| compound | space group | functional | remark | top optical phonon [cm⁻¹] |
|---|---|---|---|---|
| Cs1 O6 Rh1 Te1 | P312, trigonal | ML-r2SCAN | without LO-TO splitting | 687 |
| Ga4 Ge1 Sb2 Te1 | I-42m, tetragonal | ML-r²SCAN+rVV10 | without LO-TO splitting | 272 |
| C2 Ca1 Hf1 O6 | R3, rhombohedral | ML-r2SCAN | without LO-TO splitting | 1476 |
| B1 O14 Ta5 | P21/c, monoclinic | ML-r²SCANh | without LO-TO splitting | 1225 |
| Au2 Bi2 Cd1 S11 Sn3 | Pnnm, orthorhombic | ML-r²SCAN+rVV10 | without LO-TO splitting | 358 |
| Ba3B6O11Br2 | P21 | ML-r2SCAN | without LO-TO splitting | 1496 |
| F8 Pa1 Rb3 | I4/mmm, tetragonal | ML-r2SCAN | without LO-TO splitting | 496 |
| Ca1 H9 Re1 | P63/mmc, hexagonal | ML-r2SCAN | without LO-TO splitting | 2185 |
| Li10Zn3Ag2B6S18 | I-4 | ML-r2SCAN | without LO-TO splitting | 711 |
| calcium metaborate (CaB2O4) | Fd-3m, cubic | ML-r2SCAN | without LO-TO splitting | 1193 |
| Hf5 O32 Th10 Ti1 | P2, monoclinic | ML-r²SCANh | without LO-TO splitting | 738 |
| Ca3Ni2O6 | P2/m | ML-r²SCAN+U | without LO-TO splitting | 640 |
| Bi2 Br1 Eu1 O4 | P-43n, cubic | ML-r2SCAN | without LO-TO splitting | 523 |
| Ge2 Ta1 V1 | Immm, orthorhombic | ML-r2SCAN | without LO-TO splitting | 328 |
| C9 Dy8 Y4 | P21/c, monoclinic | ML-r2SCAN | without LO-TO splitting | 708 |
| F8 Pt1 V1 | Pmna, orthorhombic | ML-r²SCAN+U | without LO-TO splitting | 749 |